Approximate values from a learned model for materials that may not exist (not simulated directly).

## Ba3P2Se8 (No. 14), Y at the Ba position
ML-r2SCAN+rVV10 with HSE06 band edges results
remark: further charges may be stable
transition level above valence band (+1/0): 1.66 eV

## CuH13C8I2N12 (No. 19), N-site vacancy
ML-r2SCAN with HSE06 band edges results
remark: further charges may be stable
transition level above valence band (+1/0): 0.72 eV

## FNbO17Si4Sr7 (No. 7), O-site vacancy
ML-DD-RSH-CAM results
remark: further charges may be stable
transition level above valence band (+1/0): 5.67 eV

## Ca4N4Si (No. 14), S at the N position
ML-r2SCAN with HSE06 band edges results
remark: further charges may be stable
transition level above valence band (+1/0): 2.43 eV

## F2O6P2Te (No. 9), F-on-O antisite defect
ML-r2SCAN+rVV10 with HSE06 band edges results
remark: further charges may be stable
transition level above valence band (+1/0): 3.50 eV

## Ca3OSi (No. 62), O-site vacancy
ML-hybrid DFT (HSE06) results
remark: further charges may be stable
transition level above valence band (+1/0): 0.20 eV

## AgCu3O2 (No. 166), interstitial H
ML-hybrid DFT (HSE06) results
remark: further charges may be stable
transition level above valence band (+1/0): 1.30 eV

## barite (barium sulphate), Pd at the O position
ML-r2SCAN with HSE06 band edges results
remark: further charges may be stable
transition level above valence band (+1/0): 2.81 eV